# Properties predicted by machine learning for known or invented materials (not simulated directly)

Within ML-DFT (r2SCAN), SrAlO(AsO₄) (#2) (at 300 K) is found to have a median free path ℓ of the phonons that carry heat of 29.9 nm. Within ML-DFT (r2SCAN), Ca₃CuPtO₆ (#15) (at 300 K) is found to have a median free path ℓ of the phonons that carry heat of 19.0 nm.